Estimates from a network trained on simulations for materials that may not exist:

Task: estimate the ML-r2SCAN result for MgAl2GeB7N5O9 in No. 1.
Answer: hole effective mass 2.8 m₀

Task: estimate the ML-r2SCAN result for Rh2MoO6 in No. 136.
Answer: hole effective mass 2.0 m₀

Q: What does ML-r2SCAN give for Mg3Ta4NiO14 in No. 227?
A: The hole effective mass is 2.3 m₀.

Q: What does ML-r2SCAN give for Sr3Ac2UN6 in No. 12?
A: The hole effective mass is 1.2 m₀.

Q: What does ML-r2SCAN+rVV10 give for Cs2Np2PuTe6 in No. 12?
A: The hole effective mass is 2.7 m₀.

Q: What does ML-r2SCAN+rVV10 give for C18H14FAgO2 in No. 2?
A: The hole effective mass is 8 m₀.

Q: What does ML-r2SCAN give for PdZrF6 in P-31c?
A: The hole effective mass is 29 m₀.

Q: What does ML-r2SCAN+rVV10 give for Sr8CuRe2Se6O10 in No. 5?
A: The hole effective mass is 4 m₀.